Every entry in this file is a machine-learned estimate of what the listed functional would return, not a calculated or measured result. Some random noise has been added.

ML-estimated DFT-r2SCAN interfacial work of separation (both surfaces relaxed, impurity retained by the one that binds it more strongly) for Pd(111) in contact with ZnO(10-10) (wurtzite type) across an interface containing a sheet density of 4.0e14 Mn atoms per cm² (remark: not checked against measurements): 1.7 J m-2.
In the case of a single S interstitial sitting between the a-ScTaO4 film and the SiGe(100) surface (remark: an idealized interface; a learned potential made the glass), the dopant segregation energy (best interface site relative to the semiconductor interior, negative if the interface is preferred) from ML-estimated DFT-r2SCAN is -2.3 eV.
Q: What is the ML-estimated DFT-r2SCAN segregation energy per atom (most stable interface position minus a position inside the semiconductor) for the Mo3Ge/Si(100) heterointerface hosting an extra Al atom between lattice sites (remark: an idealized interface)? A: -3.0 eV.
System: a vacancy of W next to Fe on W's site in 2H-WSe2 (P63/mmc); functional: ML-estimated DFT-HSE06; binding energy (positive if they attract) (between neutral defects): about 0.50 eV.
For LiNbO3(11-20) (lithium niobate type) coated with Pt(111), with F at a dose of 1.2e15 cm^-2 at the boundary (remark: not checked against measurements), the work of adhesion (energy per area to part the interface into relaxed surfaces, leaving the impurity where the energy is lower) expected from ML-estimated DFT-r2SCAN is 1.0 J m-2.
For Rh(111) on Sr-terminated SrHfO3(101) (orthorhombic perovskite type) with B at 9.0 atoms per nm² between them (remark: this method failed a lab check: a work of adhesion's change between two substrates), the interfacial work of separation at the ML-estimated r2SCAN+rVV10 level of theory is about 2.66 J m-2.
